These calculated values have been blurred a little, so none is exact.

Checked the approximate r2SCAN activation barrier for 3D migration (upper bound) for argon interstitial migration in corundum Al2O3 (R-3c, q = 0) (remark: The lowest form's or the saddle's largest moves, in the smaller cell and then in HSE06, add up to over 0.8 Å, so HSE06's value is less sure) and got 2.74 eV.
The entry for gold interstitial migration in polar orthorhombic HfO2 (Pca2_1, q = -1) (remark: In r2SCAN a form with the displaced host atom further from the guest, or the host further rearranged, lies up to 0.1 eV below the lowest compact form) records the approximate r2SCAN activation barrier for 3D migration (upper bound) as 2.30 eV.
With the approximate r2SCAN functional, the activation barrier for 3D migration (upper bound) for phosphorus interstitial migration in ordered crystalline GaInO4Zn (P2/m, q = +5) (remark: In r2SCAN a form with the displaced host atom further from the guest, or the host further rearranged, lies up to 0.3 eV below the lowest compact form) works out to 4.96 eV.
The approximate r2SCAN data give the activation barrier for 3D migration (upper bound) for tin interstitial migration in monoclinic O2Zr (P2_1/c, q = +4) as about 2.38 eV.
